Surrogate-model predictions (not first-principles results)

* Ti$_{5}$RuSb$_{3}$ (space group No. 193): ML-r2SCAN meta-GGA ratio of bulk modulus to shear modulus 2.76
* HfAl$_{2}$Tc$_{7}$Rh$_{14}$O$_{48}$ (space group No. 1): ML-r2SCAN meta-GGA ratio of bulk modulus to shear modulus 2.25
* Ga$_{16}$Co$_{3}$PdPt$_{8}$ (space group No. 166): ML-r2SCAN meta-GGA ratio of bulk modulus to shear modulus 3.98
* Os$_{4}$AlGe$_{3}$ (space group No. 123): ML-r2SCAN meta-GGA ratio of bulk modulus to shear modulus 3.01